Estimated by a model fitted to DFT

## diamond cubic Si [Fd3̄m, no. 227], substitutional Mg atom paired with a substitutional Sn atom
ML-estimated DFT-HSE06 results
binding energy (positive if they attract) (Mg_Si(-2) + Sn_Si(0) → Mg_Si–Sn_Si(-2)): -0.03 eV

## corundum (Al₂O₃), Mn substitutional on Al paired with F in an interstitial position
surrogate DFT-HSE06 results
binding energy (positive if they attract) (Mn_Al(-1) + F_i(-1) → Mn_Al–F_i(-2)): -0.16 eV